Surrogate-model predictions

A complex of Sn substituting for Ga and a N interstitial in wurtzite GaN [P63mc] was studied in estimated HSE06, where its complex binding energy, Sn_Ga(+1) + N_i(0) → Sn_Ga–N_i(+1) equals -0.13 eV.
The nearest-neighbour configuration of interstitial Be and Cl on the O sublattice in monoclinic ZrO2 was studied in estimated HSE06, where its binding energy (positive if they attract) (between neutral defects) equals 0.39 eV.